These calculated values have been blurred a little, so none is exact

## 4H-SiC, nearest-neighbour configuration of substitutional Mg on the Si site and O on the C sublattice
approximate HSE06 results
binding energy (positive if they attract) (between neutral defects): 5.92 eV

## zinc-blende GaP, complex of a Si atom occupying a Ga site and a vacant P site
approximate HSE06 results
remark: Si_Ga–v_P can rearrange into a lower defect; v_P can rearrange into a lower defect
binding energy of the -1 complex: 0.57 eV

## 2H-AlN, Ge on the Al site paired with a Hf_Al substitution
approximate HSE06 results
binding energy (positive if they attract) (Ge_Al(-1) + Hf_Al(+1) → Ge_Al–Hf_Al(0)): 0.81 eV

## hexagonal La2O3 (P-3m1), nearest-neighbour configuration of Sr occupying one La site and the H_i defect
approximate HSE06 results
remark: the host may rearrange around Sr_La–H_i(+1)
association energy for Sr_La(0) + H_i(+1) → Sr_La–H_i(+1): 0.17 eV

## HfO2 (Pca21), substitutional Sr on the Hf sublattice paired with Ti replacing a Hf atom
approximate HSE06 results
remark: the host may rearrange around Sr_Hf–Ti_Hf(+2); the host may rearrange around Sr_Hf(+2)
binding energy of the pair in charge state +2: 1.05 eV

## diamond (C), Be_C-Si_C complex
approximate HSE06 results
energy lowering upon pairing, Be_C(-2) + Si_C(0) → Be_C–Si_C(-2): -2.01 eV

## monoclinic ZrO2, nearest-neighbor pair of substitutional Ge on the Zr sublattice and a Ga_Zr substitution
approximate HSE06 results
binding energy at E_F = mid-gap: 0.26 eV

## rutile SnO2, Ta_Sn-V_Sn pair
approximate HSE06 results
remark: Ta_Sn–v_Sn(+2) can rearrange into a lower defect; the host may rearrange around Ta_Sn–v_Sn(+2); a lower state of Ta_Sn–v_Sn(+2) may be missing; Ta_Sn–v_Sn can rearrange into a lower defect; v_Sn(0) can rearrange into a lower defect; the host may rearrange around v_Sn(0); v_Sn can rearrange into a lower defect
energy lowering upon pairing, Ta_Sn(+1) + v_Sn(0) + h⁺ → Ta_Sn–v_Sn(+2): 2.85 eV

## diamond cubic Si, C-on-Si substitution immediately neighbouring substitutional N on the Si site
approximate HSE06 results
binding energy of the neutral pair: 1.12 eV

## cubic In2O3, Ga on In's site next to Si on In's site
approximate HSE06 results
binding energy for all-neutral constituents: 0.16 eV

## CuAu-I ordered InGaAs2 (P-4m2), Be_Ga-Zn_Ga pair, an ordered alloy
approximate HSE06 results
binding energy with pair and constituents neutral: -0.61 eV

## α-GaN, extra H atom between lattice sites next to a vacancy on the N sublattice
approximate HSE06 results
remark: the atom fills the vacancy
reaction energy gain for v_N(+1) + H_i(+1) → v_N–H_i(+2): 0.69 eV

## cubic BN, Mg on B's site next to interstitial H
approximate HSE06 results
binding energy (positive if they attract) (Mg_B(0) + H_i(+1) → Mg_B–H_i(+1)): 1.11 eV

## ZB GaAs, nearest-neighbour pair of the Te-on-As substitution and the Se_As substitutional defect
approximate HSE06 results
binding energy at E_F = the conduction band's bottom: -0.34 eV

## bixbyite Sc2O3, substitutional N on the O site in the first coordination shell of N substituting for O
approximate HSE06 results
binding energy (positive if they attract) (N_O(+1) + N_O(+2) → N_O–N_O(+3)): 3.87 eV

## rock-salt MgO, hydrogen interstitial beside a vacancy on the magnesium site
approximate HSE06 results
binding energy associated with v_Mg(-1) + H_i(+1) → v_Mg–H_i(0): 3.12 eV